These calculated values have been blurred a little, so none is exact.

[approximate HSE] The migration barrier (along [0 0 1]) for Zn migration by the interstitial mechanism in GeO2 (P3121, α-quartz, charge +2) is about 0.06 eV.
If you need the transition level above valence band (+2/0) for F on N's site next to Sc on Ga's site in wurtzite GaN (P63mc), approximate HSE gives about 2.79 eV.
Approximate r2SCAN+rVV10 with HSE06 band edges puts the hole barrier from the lower sheet into the upper for the LaOBr/BiClTe vdW heterojunction (remark: this method failed a lab check: barrier for holes) at 1.80 eV.
If approximate HSE is used for the Fe_Ga-S_O associate in β-Ga2O3, the resulting binding energy (positive if they attract) (Fe_Ga(0) + S_O(0) → Fe_Ga–S_O(0)) is about -0.01 eV.
